Estimates from a network trained on simulations for materials that may not exist (not simulated directly)

Sr4Rh2Ag (Cm)
functional: ML-DFT-r2SCAN
plasma energy: 2.0 eV

Y4Zn2FeW6(010) surface (Cm, No. 8)
functional: ML-DFT-r2SCAN
surface energy σ: 2.0 J/m²

Y4N2Te3 (Pnma, No. 62)
functional: ML-r²SCAN+rVV10
remark: without LO-TO splitting
highest optical phonon frequency at Γ: 648 1/cm

RbIO4 (I41/a), interstitial Li
functional: ML-DFT-HSE06
remark: further charges may be stable
(+/0) level relative to the valence band maximum: 3.8 eV

As8Ge (R-3, No. 148)
functional: ML-r²SCAN+D4
G-modulus: 20 GPa

Y0.61Ge0.17Se0.22 glass
functional: ML-r²SCAN+rVV10
remark: a learned potential made the glass
mass density (ρ): 5.1 g cm⁻³

monolayer arsenene on Ni(111)
functional: ML-r²SCAN+rVV10
unrelaxed W_sep: 1.7 J/m²

HgGa2GeF4 (I-42m), O on F's site
functional: ML-r²SCAN with HSE06 band edges
remark: further charges may be stable
(+/0) level relative to the valence band maximum: 0.4 eV

potassium permanganate(102) surface (Pnma, No. 62)
functional: ML-DFT-r2SCAN
valence band maximum below the vacuum level: 7.6 eV

Ba2Ra3SrTi2O10 (C2/c, No. 15)
functional: ML-DFT-r2SCAN
B0: 84 GPa

Ca3HfZr2N6 (C2/m), Al on Zr's site, in the growth that favours it most
functional: ML-r²SCAN with HSE06 band edges
remark: further charges may be stable
E_form (EF at midgap): 2.3 eV

SbO2 (Pna21)
functional: ML-DFT-r2SCAN
remark: without LO-TO splitting
highest optical phonon frequency at Γ: 804 1/cm

TiVMnAl2C2(0001) surface (P3m1, No. 156)
functional: ML-RPBE
E_ads(H) from RPBE: -0.3 eV

BiScO4 (Cmmm, No. 65)
functional: ML-DFT-HSE06
clamped-ion dielectric permittivity ε(∞): 4.7

Al0.9375Ga0.0625As0.875P0.125/In0.1875Al0.8125As0.25P0.625Sb0.125 on GaAs(110)
functional: ML-HSE06 with spin–orbit coupling
remark: this method failed a lab check
conduction band offset of In0.1875Al0.8125As0.25P0.625Sb0.125 with respect to Al0.9375Ga0.0625As0.875P0.125: -0.1 eV

AgMnTe4(10-1) surface (C2/m, No. 12)
functional: ML-r²SCAN+rVV10
surface energy σ: 0.4 J/m²